Estimated by a model fitted to DFT

surrogate HSE06 run on monoclinic ZrO2 (P21/c), interstitial Cu next to interstitial Mn (remark: shallow levels aren't counted) finished: transition level ε(4+/5+) measured down from the CBM = 3.73 eV
ML-predicted HSE06 run on α-aluminium oxide, C–Sn complex (C_O–Sn_Al) (remark: shallow levels aren't counted) finished: transition level ε(+/3+) measured down from the CBM = 5.65 eV